Estimates only: a machine-learned model predicted what each named method would give, and no value below is a calculation or measurement. Some random noise has been added.

Method: ML-r2SCAN+rVV10; property: work of adhesion (energy per area to part the interface into relaxed surfaces, leaving the impurity where the energy is lower); structure: TiSi-ended Ti5Si3(10-11) (Mn5Si3 structure) covered first with H at 4.1 atoms per nm² and then with Cu(111) (remark: this method has passed no lab check, and failed one on pairs that react); value: 2.6 J/m².
Result for Os(0001) in contact with β-gallia-type Ga2O3(100) across an interface containing 8.5 atoms/nm² of F (remark: not checked against measurements), ML-r2SCAN level, impurity-modified work of separation: 0.36 J/m2.
Evaluating the relaxed separation work (lower of the values for leaving the impurity on the film or on the substrate) for the interface between Ni(111) and corundum-type Ga2O3(0001) containing 1.2e15 O atoms per square centimetre (remark: this method failed a lab check: a work of adhesion's change between two substrates) with ML-r2SCAN+rVV10 gives 1.3 J/m².
Property: relaxed separation work; system: the Ru(0001)/anti-CdI2-type Ta2C(01-12) junction incorporating O at an areal density of 6.6 nm^-2 (remark: not checked against measurements); ML-r2SCAN value: 2.4 J/m2.
If ML-r2SCAN+rVV10 is used for a film of Ce(111) on Sr-ended orthorhombic perovskite-type SrHfO3(101) with a sheet density of 1.1e15 F atoms per cm² at the interface (remark: this method failed a lab check: a work of adhesion's change between two substrates), the resulting relaxed work of adhesion is about 1.40 J/m².
[ML-r2SCAN] The relaxed adhesion energy (work per area to split the interface, minimized over which surface keeps the impurity) for an interface holding Cr at 1.12 monolayer coverage between In(101) and Hf-ended aluminium diboride-type HfB2(0001) (remark: not checked against measurements) is 2.8 J/m².
